| Formula | Space group | Case | Theory | Remark | Result |
|---|---|---|---|---|---|
| CdS1−xSex (x = 0.125)/In0.8125Ga0.1875As0.875P0.125 interface on a (001) InP substrate | - | - | ML-HSE06 with spin–orbit coupling | - | predicted band gap of the second layer 0.551 eV |
| AsLaS | P213 | V_S, growth conditions most conducive to defect formation | ML-r2SCAN with HSE06 band edges | further charges may be stable | energy of formation for net charge -1 with the electron chemical potential at the VBM 2.90 eV |